Surrogate-model predictions

| Formula | System | Functional | Remark | (+/0) thermodynamic transition level above the valence band edge [eV] |
|---|---|---|---|---|
| baddeleyite-type hafnium oxide | pair made of K replacing Hf and F replacing O | surrogate HSE06 | shallow levels aren't counted | 0.84 |